ML estimates:

With ML-r2SCAN, we obtain for Ga6FeY2 (space group Cmmm) a plasma frequency of 3.1 eV.

With ML-r2SCAN, we obtain for Ga3ZnY2 (space group P3m1) a plasma frequency of 3.4 eV.

Calculations on Bi2HfTi4 (space group I4/mcm) with ML-r2SCAN yield a plasma frequency of 1.7 eV.

With ML-r2SCAN, we obtain for Rh3In4Y8La6Sr3 (space group P1) a plasma frequency of 1.3 eV.

Calculations on Tb2ScCoSn2C (space group C2/m) with ML-r2SCAN yield a plasma frequency of 2.1 eV.

With ML-r2SCAN, we obtain for Lu2Mn12P7 (space group P-6) a plasma frequency of 1.2 eV.

With ML-r2SCAN, we obtain for Ir2La7Si2 (space group Imm2) a plasma frequency of 1.6 eV.

With ML-r2SCAN, we obtain for Sn2Ir4La2Ca (space group C2/m) a plasma frequency of 2.8 eV.

Calculations on Zr4RhH12 (space group Im-3m) with ML-r2SCAN yield a plasma frequency of 4.1 eV.

With ML-r2SCAN, we obtain for SnIr2LaP (space group P4/nmm) a plasma frequency of 3.6 eV.

With ML-r2SCAN, we obtain for Pt10Sn20La2Ba3Rb5 (space group Amm2) a plasma frequency of 2.5 eV.

Calculations on CaPuMnIn6 (space group P4/mmm) with ML-r2SCAN, from the Fermi surface yield a mean plasma frequency of 3.2 eV.

With ML-r2SCAN+rVV10, we obtain for GaDySb2 (space group C2221) a plasma frequency of 3.7 eV.

With ML-r2SCAN, we obtain for ScCu2SiGe (space group P4/nmm) a plasma frequency of 4.6 eV.

With ML-r2SCAN, we obtain for SrLaPd10 (space group Pmmm) a plasma frequency of 4.1 eV.

With ML-r2SCAN, we obtain for La6Cu2NiP4Pd3Rh2 (space group P-4m2) a plasma frequency of 2.6 eV.

Calculations on MgTa3Si3 (space group Cmc21) with ML-r2SCAN yield a plasma frequency of 2.8 eV.

With ML-r2SCAN, we obtain for Ag2MnY (space group Pmmn) a plasma frequency of 3.6 eV.

With ML-r2SCAN, we obtain for Ag4Mg2Ba (space group I4/mmm) a plasma frequency of 4.6 eV.

Calculations on IrNi3Fe2 (space group P21/m) with ML-r2SCAN yield a plasma frequency of 4.2 eV.

Calculations on ZnNi6In5 (space group Immm) with ML-r2SCAN yield a plasma frequency of 6.2 eV.

With ML-r2SCAN, we obtain for CoMnSb (space group F-43m) a plasma frequency of 4.6 eV.

With ML-r2SCAN+rVV10, we obtain for Bi8Sb4TeS3 (space group P-421m) a plasma frequency of 2.9 eV.

With ML-r2SCAN, we obtain for Sc5Cu2Rh2 (space group P-1) a plasma frequency of 2.5 eV.